Estimates, from a fitted model

Columns: ML-estimated Debye temperature θ_D [kelvin]; ML-estimated bulk modulus [GPa]
NaNi2Se2 (I4/mmm): 225 47.0
NiAl2Er: 379 100
Ti0.5Cr0.5: 410 139
Be3In2Si6O18: 663 161
PtLu (Pm-3m): 213 136
Tl0.8Cu0.2Pt2S3: 187 59
Co3Zr7B8: 586 191
NiGdPO: 313 110
NdBe3TaP6O22: 468 55
Zn4RuLu: 298 114
MgSi2 (I4/mmm): 430 62
Sb2Pt0.5Au0.5 (P-3m1): 214 93
Ce2Ga8Rh: 294 87
Dy0.9Y0.1Ni1.72As2: 319 113
Ge0.1Pb0.9Se0.96S0.04: 170 49.7
Gd18Fe2In3: 189 45.1
RhLiIn2: 273 105
ScB2Zr (R-3m): 671 156
Re0.02Hg2Os1.98O7: 265 145
Ti2.1Cu2Sn0.9: 349 128
La3Sb4Pt3: 221 101
NbRuSi: 365 231
V6YGe6: 520 151
Ce2Pr2O7: 413 152